1. hexagonal SrCa2Mg3Sn6As12 (space group P6_3mc): ML-r2SCAN+rVV10 transverse contraction ratio 0.303
2. rhombohedral BaNiHfGa (space group R3m): ML-r2SCAN transverse contraction ratio 0.319
3. trigonal K3Nb3O6(LaO3)2 (space group P31m): ML-r2SCAN transverse contraction ratio 0.302
4. cubic Al3Ga24PdRu (space group Pm-3m): ML-r2SCAN transverse contraction ratio 0.341